A fitted model's guesses for known or invented materials

K₃₁ZnO(CN₂)₁₅(OH) (#8) | ML-r2SCAN+rVV10 | shear modulus: 11.8 GPa
CaNbZn₃ (#194) | ML-PBEsol | shear modulus: 37.0 GPa
Mg₃NiTa₂O₉ (#150) | ML-r2SCAN | shear modulus: 89 GPa
La₂Ag₃AuAl₄ (#115) | ML-r2SCAN | shear modulus: 35.3 GPa
TiZn₃Ga₃ (#65) | ML-r2SCAN | shear modulus: 57 GPa
Sc13S24 (P-1) | ML-r2SCAN | shear modulus: 30.3 GPa
CoPtMn (Cmcm) | ML-r2SCAN | shear modulus: 78 GPa
Sr₄Si₄Sn₄Ge₃ (#10) | ML-r2SCAN | shear modulus: 28.1 GPa